Output of a DFT surrogate for materials that may not exist (not simulated directly)

Formula	Symmetry	Functional	Remark	Result
glassy silicon hafnium oxide (Si0.97Hf0.03O2)	-	ML-HSE06	a learned potential made the glass	estimated Eg including tail states 6.3 eV
monoclinic Ce4Ga5Co30Ir	C2/m, No. 12	ML-r2SCAN	-	plasma frequency 2.4 eV